A fitted model's guesses for known or invented materials:

* Al₃Sc(111) bonded to WO₃(001): ML-r²SCAN+rVV10 with HSE06 band edges n-type Schottky barrier -0.01 eV
* Ir(111) bonded to BeO(112̄0): ML-r²SCAN+rVV10 with HSE06 band edges n-type Schottky barrier 5.76 eV
* Cu(111) on In2O3(01−12) (corundum structure): ML-r²SCAN+rVV10 with HSE06 band edges n-type Schottky barrier -0.03 eV
* Cu₃Au(111) bonded to ZrSiO₄(100): ML-r²SCAN+rVV10 with HSE06 band edges n-type Schottky barrier 2.11 eV
* Ni(001) bonded to Mg₂SiO₄(100): ML-r²SCAN+rVV10 with HSE06 band edges n-type Schottky barrier 3.33 eV
* Ru(0001) bonded to BaO(001): ML-r²SCAN+rVV10 with HSE06 band edges n-type Schottky barrier 1.53 eV
* Rh(001) bonded to GaPO₄(011̄2): ML-r²SCAN+rVV10 with HSE06 band edges n-type Schottky barrier 2.71 eV
* Zn(0001) bonded to ZnO(112̄0): ML-r²SCAN+rVV10 with HSE06 band edges n-type Schottky barrier 0.00 eV
* RuAl(110) bonded to rutile-structured GeO₂(100): ML-r²SCAN+rVV10 with HSE06 band edges n-type Schottky barrier 0.20 eV
* Pb(001) bonded to Sr-terminated SrHfO₃(010): ML-r²SCAN+rVV10 with HSE06 band edges n-type Schottky barrier 2.82 eV
* Sr(111) on SnO2(101) (rutile structure): ML-r²SCAN+rVV10 with HSE06 band edges n-type Schottky barrier -0.53 eV
* K(110) bonded to CuAlO₂(011̄2): ML-r²SCAN+rVV10 with HSE06 band edges n-type Schottky barrier 0.62 eV
* Pt₃Sn(111) bonded to Ti-terminated PbTiO₃(100): ML-r²SCAN+rVV10 with HSE06 band edges n-type Schottky barrier 1.32 eV
* Rh(001) bonded to corundum-structured In₂O₃(112̄0): ML-r²SCAN+rVV10 with HSE06 band edges n-type Schottky barrier -0.25 eV
* Tl(0001) bonded to SrO(110): ML-r²SCAN+rVV10 with HSE06 band edges n-type Schottky barrier 1.55 eV
* Zn(0001) bonded to YF₃(111): ML-r²SCAN+rVV10 with HSE06 band edges n-type Schottky barrier 4.01 eV